A fitted model's guesses for known or invented materials:

With ML-DFT-r2SCAN, we obtain for the monoclinic Ra₂Bi₂O₅ (100) surface (space group P2₁/c) (from the bulk band edges) an ionisation energy of 4.75 eV.

With ML-DFT-HSE06, we obtain for the tetragonal FeSiAs₂ (110) surface (space group I4̄2d) (from the bulk band edges) an ionisation energy of 5.38 eV.